Machine-learning estimates, not calculations

zincblende GaAs (space group F4̄3m, No. 216), Ca(Ga)-V(As) pair / ML-predicted HSE06 (remark: shallow levels aren't counted) / transition level above valence band (+2/0) 0.23 eV
h-BN, La(B)-V(N) pair / ML-predicted HSE06 (remark: shallow levels aren't counted) / transition level above valence band (+2/+1) 0.35 eV
diamond-cubic Ge (space group Fd3̄m, No. 227), In(Ge)-Pt(Ge) pair / ML-estimated HSE06 (remark: shallow levels aren't counted) / transition level above valence band (0/-1) 0.32 eV
2H-WSe2 (space group P63/mmc), B on W's site next to Zn on W's site / ML-predicted HSE06 / binding energy (positive if they attract) (B_W(0) + Zn_W(0) → B_W–Zn_W(0)) 0.74 eV